# Values estimated by a neural network for known or invented materials (not calculations)

| compound | symmetry | theory | reflectance at 633 nm [%] |
|---|---|---|---|
| Hf₂Ir₃Al | R3̄m | ML-DFT-r2SCAN | 55.6 |